According to ML-DFT (r2SCAN), Nb2CrSi2 (space group P4/mbm) has an incompressibility of 177 GPa.

At the ML-DFT (r2SCAN) level, the (001) facet of Sn2AgMgLa (space group I-4m2) shows a specific surface energy of 0.74 J m-2.